# Properties predicted by machine learning for materials that may not exist (not simulated directly)

- a-As23Ge26S8Te43: ML-r2SCAN+rVV10 (remark: a learned potential made the glass) formation energy 0.05 eV atom⁻¹
- a-S24Si29Te47: ML-r2SCAN+rVV10 (remark: a learned potential made the glass) formation energy -0.20 eV atom⁻¹
- a-Te0.61B0.24Ti0.15O1.88: ML-r2SCAN+rVV10 (remark: a learned potential made the glass) formation energy -1.69 eV atom⁻¹
- a-Ge20Sb9Se71: ML-r2SCAN+rVV10 (remark: a learned potential made the glass) formation energy -0.15 eV atom⁻¹
- a-Sn0.52Si0.48O2: ML-r2SCAN+rVV10 (remark: a learned potential made the glass) formation energy -2.26 eV atom⁻¹
- amorphous Si25Se54Te21: ML-r2SCAN+rVV10 (remark: a learned potential made the glass) formation energy -0.25 eV atom⁻¹
- amorphous Co44Si38B11Mg7 oxynitride with 8% N: ML-r2SCAN+rVV10 (remark: a learned potential made the glass) formation energy -2.36 eV atom⁻¹
- amorphous Si68K27Li5 oxide: ML-r2SCAN+rVV10 (remark: a learned potential made the glass) formation energy -2.85 eV atom⁻¹
- a-SiZrYOxNy (Si:Zr:Y = 72:17:11, O:N = 50:50): ML-r2SCAN+rVV10 (remark: a learned potential made the glass) formation energy -2.16 eV atom⁻¹
- a-Sn0.57Nb0.43O2.215: ML-r2SCAN+rVV10 (remark: a learned potential made the glass) formation energy -2.24 eV atom⁻¹
- a-Zr0.65Y0.18Si0.17O1.91: ML-r2SCAN+rVV10 (remark: a learned potential made the glass) formation energy -3.59 eV atom⁻¹
- a-As27Se63Te10: ML-r2SCAN+rVV10 (remark: a learned potential made the glass) formation energy 0.01 eV atom⁻¹
- a-C63N16O6Si15 (density 3.003 g/cm³): ML-r2SCAN+rVV10 (remark: a learned potential made the glass) formation energy -0.03 eV atom⁻¹
- a-Ag26Ga7Si67: ML-r2SCAN+rVV10 (remark: a learned potential made the glass) formation energy 0.30 eV atom⁻¹
- a-Bi0.32Zr0.25Y0.24Hf0.19O1.72: ML-r2SCAN+rVV10 (remark: a learned potential made the glass) formation energy -3.05 eV atom⁻¹
- a-In0.47Hf0.27La0.26O1.635: ML-r2SCAN+rVV10 (remark: a learned potential made the glass) formation energy -2.87 eV atom⁻¹